Estimates for ideal, clean interfaces

When Pm-3m TiTc(111) on F-43m AlSb(111)B is calculated with ML-predicted r2SCAN+rVV10 (remark: this method failed a lab check: work of separation), the work of separation is 3.8 J m-2.
We ran ML-predicted r2SCAN+rVV10 on Cmce Ga(111) on Cmcm YSi(010) and found that its work of separation is 2.1 J m-2.
When scandium antimonide (100) [Fm-3m] grown on MgRh2O4 (100) [Fd-3m] is calculated with ML-predicted r2SCAN+rVV10 (remark: this method failed a lab check: work of separation), the work of separation is 3.2 J m-2.
When gallium antimonide (110) [F-43m] grown on ZrCoBi (110) [F-43m] is calculated with ML-predicted r2SCAN+rVV10, the work of separation is 2.2 J m-2.
We ran ML-predicted r2SCAN+rVV10 on pentatitanium trisilicide (10-11) [P6_3/mcm] grown on CaCd2P2 (0001) [P-3m1] (remark: this method failed a lab check: work of separation) and found that its work of separation is 2.1 J m-2.
When R-3m PdCoO2(01-12) on P63/mmc Re(10-10) is calculated with ML-predicted r2SCAN+rVV10, the work of separation is 3.2 J m-2.
We ran ML-predicted r2SCAN+rVV10 on rhodium (110) [Fm-3m] grown on ruthenium diboride (110) [Pmmn] and found that its work of separation is 4.3 J m-2.
We ran ML-predicted r2SCAN+rVV10 on Fm-3m HfN(100) on I4/m Zr5Te4(110) and found that its work of separation is 1.2 J m-2.
We ran ML-predicted r2SCAN+rVV10 on La10Si8O3 (10-10) [P6/mmm] grown on TbZn (100) [Pm-3m] and found that its work of separation is 2.1 J m-2.
When Pm-3m FeRh(110) on Fm-3m Mg2Si(110) is calculated with ML-predicted r2SCAN+rVV10 (remark: this method failed a lab check: work of separation), the work of separation is 2.5 J m-2.
We ran ML-predicted r2SCAN+rVV10 on NbIr3 (110) [Pm-3m] grown on chromium aluminum carbide (0001) [P6_3/mmc] and found that its work of separation is 5.5 J m-2.
When FeAl6 (001) [Cmcm] grown on hafnium oxide (111) [Fm-3m] is calculated with ML-predicted r2SCAN+rVV10 (remark: this method failed a lab check: work of separation), the work of separation is 1.2 J m-2.
We ran ML-predicted r2SCAN+rVV10 on terbium arsenide (100) [Fm-3m] grown on potassium arsenide (0001) [P6_3/mmc] (remark: this method failed a lab check: work of separation) and found that its work of separation is 0.6 J m-2.
When Na(110) on MoN-ended MoN(11−20) (δ-MoN structure) is calculated with ML-predicted r2SCAN+rVV10 (remark: this method has passed no lab check, and failed one on pairs that react), the work of separation is 1.2 J m-2.
When neodymium (0001) [P6_3/mmc] grown on niobium arsenide (101) [I4_1md] is calculated with ML-predicted r2SCAN+rVV10, the work of separation is 3.1 J m-2.
When V3Sb (100) [Pm-3n] grown on Ta3AlC2 (0001) [P6_3/mmc] is calculated with ML-predicted r2SCAN+rVV10, the work of separation is 4.1 J m-2.